A fitted model's guesses for real and hypothetical materials.

[ML-HSE06] orthorhombic BaGaF5 (space group No. 19), Ge_Ga center (remark: further charges may be stable): charge-state transition level (+1/0) referenced to the VBM = 6.19 eV
[ML-r²SCAN+rVV10 with HSE06 band edges] monoclinic Na3SbSe2Te2 (space group No. 5), Sn_Na center (remark: further charges may be stable): charge-state transition level (+1/0) referenced to the VBM = 1.17 eV
[ML-r²SCAN+rVV10 with HSE06 band edges] triclinic Rb4Th2(P2Se6)3 (space group No. 2), Cl_Se center (remark: further charges may be stable): charge-state transition level (+1/0) referenced to the VBM = 1.12 eV
[ML-r²SCAN with HSE06 band edges] tetragonal Li2AgPO4 (space group No. 121), Ag_Li center (remark: further charges may be stable): charge-state transition level (+1/0) referenced to the VBM = 0.97 eV
[ML-r²SCAN+rVV10 with HSE06 band edges] AgGaTe2 (space group I-42d), Ga on Ag's site (remark: further charges may be stable): charge-state transition level (+1/0) referenced to the VBM = 0.75 eV
[ML-r²SCAN+rVV10 with HSE06 band edges] orthorhombic Cd2ZnSe2S (space group No. 36), Al_Zn center (remark: further charges may be stable): charge-state transition level (+1/0) referenced to the VBM = 2.01 eV
[ML-DD-RSH-CAM] tetragonal GeSe2 (space group No. 122), Br_Se center (remark: further charges may be stable): charge-state transition level (+1/0) referenced to the VBM = 1.72 eV
[ML-r²SCAN with HSE06 band edges] Rb4Y2Sn6Se5O10 (space group P-3m1), Y on Se's site (remark: further charges may be stable): charge-state transition level (+1/0) referenced to the VBM = 1.57 eV